# Surrogate-model predictions (not calculations)

[ML-DFT (r2SCAN)] potassium alanate (I4_1/a, #88): average LTC at 300 K excluding isotope scattering, from r2SCAN Boltzmann transport calculations = 2.6 W/(m·K)
[ML-DFT (r2SCAN)] a-Al20.8Si10.4Mg5.8Ta1.5O61.5 (remark: a learned potential made the glass): estimated band gap (tail states included) = 4.2 eV
[ML-r²SCAN+rVV10 with HSE06 band edges] Pm-3m MgPd(110) on P-3m1 BaMg2As2(0001), fit 2 (remark: this method failed a lab check): n-type SBH = 0.5 eV
[ML-r²SCAN+rVV10] CsNa3GdHgSe7 (P-1): hole effective mass m_h* = 2.2 m0
[ML-DFT (r2SCAN)] crystalline Al3V gate on a-ZrO2 (remark: a learned potential made the glass): work of separation with slabs frozen at the interface geometry = 2.2 J m-2
[ML-r²SCAN+rVV10] double-layer BiSe2O5(OH) (remark: this method failed a lab check): interlayer separation energy = 0.30 J m-2
[ML-DFT (r2SCAN)] Ca14Y2Al16CoAu7 (P6/mmm, #191): Drude plasma frequency = 2.5 eV
[ML-r²SCAN with HSE06 band edges] SrBe2Si2O7 (Pmn21), Li on Be's site (remark: further charges may be stable): acceptor ionization energy (0/-1) = 1.8 eV
[ML-DFT (r2SCAN)] Ru2Sb2O(PO4)2 (001) surface (P-1, #2): specific surface energy = 0.3 J m-2
[ML-DFT (r2SCAN)] La3Cd gate on a-HfO2 (remark: a learned potential made the glass; this method failed a lab check): EWF = 3.3 eV
[ML-r²SCAN+rVV10 with HSE06 band edges] ZnSb2O6 (100) (P4_2/mnm) with a Ti2O3 (11-20) (R-3c) overlayer (remark: this method failed a lab check): n-type SBH = -0.5 eV
[ML-DFT (r2SCAN)] Zn3IrB3 (Cmcm, #63): formation enthalpy = 0.0 eV/atom